| crystal | functional | remark | predicted Tauc-plot optical bandgap [eV] |
|---|---|---|---|
| non-crystalline Ge₀.₃₂As₀.₃₈Te₀.₁₉S₀.₁₁ | ML-r2SCAN with HSE06's shift | a learned potential made the glass; this method failed a lab check | 0.59 |